Neural-network predictions for possibly hypothetical materials.

Within ML-r2SCAN+rVV10, CsHoTe₂ (space group R-3m, #166) is found to have a universal anisotropy index A^U of 0.8.
Ag₃SeS₄ (space group I-42m, #121) was studied in ML-r2SCAN+rVV10, where its color coordinate L* equals 59.
Within ML-r2SCAN meta-GGA, Sr₂Zr₃SnRu₂ (space group P2₁/m, #11) is found to have an ε2^inter(1.5 eV) of 17.
Within ML-r2SCAN meta-GGA, Ca₂Zr₂Cu (space group Ibam, #72) is found to have a product of resistivity and mean free path of 26 ×10⁻¹⁶ Ω m².
K₃GdSi₂O₇ (space group P6₃/mmc, #194) was studied in ML-r2SCAN with spin–orbit coupling, where its VB spin-splitting coefficient α equals 0.000 eV Å.
Pm-3m PrHg(100) on Pa-3 RuTe2(100) was studied in ML-r2SCAN+rVV10 with HSE06 band edges (remark: this method failed a lab check; 4f levels left out), where its ΦBp equals 1.1 eV.
Ni₄Ge₃Al (space group P2₁/m, #11) was studied in ML-r2SCAN meta-GGA, where its 700–1350 nm absorption cross section per volume of a sphere in water in the small-particle limit equals 5.6 μm²/μm³.
La₃Ni₁₇Ag₃Pd₆Pt₆ (space group P4mm, #99) was studied in ML-r2SCAN meta-GGA, where its cohesive energy Ec equals 4.8 eV/atom.
IrNi₃ (space group I4/mmm, #139) was studied in ML-r2SCAN meta-GGA, where its C66 equals 159 GPa.
Within ML-r2SCAN meta-GGA, BiLa(AsO₄)₂ (space group P-3m1, #164) is found to have a S-wave velocity VS of 2.3 km/s.
Mo₃CoZn₂C (space group Fd-3m, #227) was studied in ML-r2SCAN meta-GGA, where its V/N equals 12 Å³ per atom.
Within ML-r2SCAN meta-GGA, Ti₃Si₂SnPt₂ (space group Pm, #6) is found to have a 700–1350 nm absorption cross section per volume of a sphere in water in the small-particle limit of 4.2 μm²/μm³.
Within ML-r2SCAN meta-GGA, Zn₂PtAl₃ (space group P4/mmm, #123) is found to have a 700–1350 nm absorption cross section per volume of a sphere in water in the small-particle limit of 2.4 μm²/μm³.
Hf2Zn3Sn (space group Pmm2) was studied in ML-r2SCAN meta-GGA, where its 700–1350 nm absorption cross section per volume of a sphere in water in the small-particle limit equals 5.2 μm²/μm³.
Within ML-r2SCAN meta-GGA, Ta₈Al₇GaO₂₄ (space group C2/m, #12) is found to have a C13 of 114 GPa.
Within ML-r2SCAN meta-GGA, Hf₅Co₄Ru (space group P3m1, #156) is found to have a DOS(EF) (with SOC) of 0.43 per eV per atom.